Formula	Symmetry	System	Theory	Remark	Result
monolayer HfS2 on NbC(100)	-	-	ML-r2SCAN+rVV10 with HSE06 band edges	this method failed a lab check	barrier height ΦBn 0.25 eV
InAs/InP0.8125As0.1875 heterostructure, pseudomorphic on In0.5625Ga0.4375As(001)	-	-	ML-HSE06 with spin–orbit coupling	this method failed a lab check	Ev(InAs) - Ev(InAs0.1875P0.8125) 0.46 eV
WSi2(110)/single-layer GeSe contact	-	-	ML-r2SCAN+rVV10	-	Wad (unrelaxed) 1.59 J/m^2
amorphous 52.7In2O3-47.3SiO2 (mol%)	-	-	ML-r2SCAN+rVV10	a learned potential made the glass	modulus of elasticity 93 GPa
Cd3Mg8Se12Zn	#1	-	ML-r2SCANh	-	ΔEf -1.27 eV/atom
La4PdTe3	#13	Pd diffusing interstitially, path: the easiest	ML-r2SCAN on a learned potential's paths	-	activation energy for migration 0.72 eV
amorphous 44.3ZnO-38.1GeO2-14.4WO3-3.1In2O3 (mol%)	-	-	ML-r2SCAN with HSE06's shift	a learned potential made the glass; this method failed a lab check	estimated Tauc-plot optical bandgap 3.94 eV
Ge3OTl	#63	(130) facet	ML-r2SCAN	-	E_surf 0.40 J/m^2
BiO6RhSb	#163	Bi–Sb antisite pair, charge: 0	ML-r2SCAN	-	antisite pair formation energy (nearby sites) 1.76 eV
C7O6Tb	#62	-	ML-r2SCAN	-	ΔEf -1.18 eV/atom
amorphous Si52Ta29Y19 oxide	-	-	an ML model of a learned potential	-	density (d) 4.33 g/cm3
AuBiEr	#186	-	ML-r2SCAN+rVV10	-	ΔEf -0.71 eV/atom